Rough figures, taken from calculations and perturbed at random.

For the Ca–H complex (Ca<sub>Zr</sub>–H<sub>i</sub>) in monoclinic ZrO<sub>2</sub>, we find the approximate PBE0 binding energy E<sub>b</sub> (energy released on pairing) for (Ca<sub>Zr</sub>-H<sub>i</sub>) (q = -3) formed from Ca<sub>Zr</sub> (q = -2) + H<sub>i</sub> (q = -1) to be about -0.16 eV.
The approximate r²SCAN value of the grain boundary segregation free energy for Te in Ag at 800 K is about -0.26 eV.
Note on Ga on Si's site next to Ga on Si's site in diamond cubic Si (Fd-3m): (0/-) charge transition level below the CBM with approximate HSE06 is 0.35 eV.
The approximate r²SCAN minimum segregation energy for the Mo impurity in Cu at T = 750 K is -0.42 eV.
The approximate HSE06 metastable (3+/2+) charge transition level below the CBM for Al on Zn's site next to a vacancy of Te in ZnTe (F-43m) (remark: Al_Zn–v_Te can rearrange into a lower defect) is about 1.76 eV.
The approximate r²SCAN result for the energy of partitioning from InP into In<sub>0.5</sub>Al<sub>0.5</sub>As of Zn in place of Al or In at the interface of In0.5Al0.5As on InP(001) (1.43×10¹⁴ per cm²) is -0.05 eV.
In this work, the binding energy E<sub>b</sub> (energy released on pairing) for (C<sub>Si</sub>-Mg<sub>Si</sub>) (q = +1) formed from C<sub>Si</sub> (q = +1) + Mg<sub>Si</sub> (q = 0) for the C–Mg complex (C<sub>Si</sub>–Mg<sub>Si</sub>) in β-Si<sub>3</sub>N<sub>4</sub> (P6<sub>3</sub>/m, no. 176) (remark: the host may rearrange around C_Si–Mg_Si(+1)) at the approximate HSE06 level is about 3.14 eV.
The approximate HSE06 binding energy E<sub>b</sub> (energy released on pairing) for neutral defects for Ag on Zn's site next to F on O's site in wurtzite ZnO (P63mc) is about 2.5 eV.
Estimated activation energy of the diffusion coefficient for vacancy-assisted diffusion of substitutional Pd on Rh sites in fcc Rh (approximate r²SCAN): 3.7 eV.
Within approximate HSE06, the binding energy E<sub>b</sub> (energy released on pairing) for neutral defects for the F–Ti complex (F<sub>O</sub>–Ti<sub>Al</sub>) in sapphire (Al<sub>2</sub>O<sub>3</sub>) comes to 3.16 eV.
Approximate r²SCAN | interstitial Au diffusion in polar orthorhombic HfO<sub>2</sub> (charge state -1) (remark: In r2SCAN a form with the displaced host atom further from the guest, or the host further rearranged, lies up to 0.1 eV below the lowest compact form) | diffusion barrier in the (0 1 0) plane (upper limit) | about 1.65 eV
The value we adopt for the approximate HSE06 metastable (0/-) charge transition level below the CBM of the La–F complex (La<sub>Hf</sub>–F<sub>i</sub>) in baddeleyite-type HfO<sub>2</sub> (remark: the host may rearrange around La_Hf–F_i(0)) is 3.38 eV.
Within approximate HSE06, the metastable (2+/+) charge transition level below the CBM for C on Ga's site next to F on N's site in wurtzite GaN (P63mc) comes to about 0.20 eV.
Result for the N–N complex (N<sub>O</sub>–N<sub>O</sub>) in Hf1 O2 (Pca2<sub>1</sub>, no. 29), approximate PBE0 level, binding energy E<sub>b</sub> (energy released on pairing) for (N<sub>O</sub>-N<sub>O</sub>) (q = +3) formed from N<sub>O</sub> (q = +1) + N<sub>O</sub> (q = +2): 3.1 eV.
The conduction band offset of ZrO<sub>2</sub> with respect to GaGeTe obtained with approximate r2SCAN+rVV10 with HSE06 band edges for Fm-3m ZrO2(111) on R-3m GaGeTe(0001) is about 0.9 eV.
If approximate PBE0 is used for the Ba–Sc complex (Ba<sub>Hf</sub>–Sc<sub>Hf</sub>) in m-HfO<sub>2</sub>, the resulting metastable (2-/3-) charge transition level above the VBM is 2.2 eV.
